| Crystal | Method | Remark | Electron barrier [eV] |
|---|---|---|---|
| cubic MgSe (100) contacted by tetragonal MoO₂ (100) | ML-r²SCAN+rVV10 with HSE06 band edges | this method failed a lab check | 2.30 |
| cubic InP (110) contacted by hexagonal NbN (101̄0) | ML-r²SCAN+rVV10 with HSE06 band edges | this method failed a lab check | 0.35 |